1. InScP2 [R3m], P on Sc's site: ML-DFT-HSE06 (remark: further charges may be stable) (1+/0) CTL above the VBM 0.67 eV
2. P-6m2 WC(10-10) on F-43m CuI(110): ML-r²SCAN+rVV10 with HSE06 band edges (remark: this method failed a lab check) Schottky barrier Φn 1.82 eV
3. A15 Mo, single aluminum impurity atom: ML-DFT-r2SCAN impurity solution energy relative to its pure element -0.65 eV
4. NiAs₂O₄ (110) surface [P4₂/mbc, No. 135]: ML-r²SCAN+U+rVV10 ionization energy 6.34 eV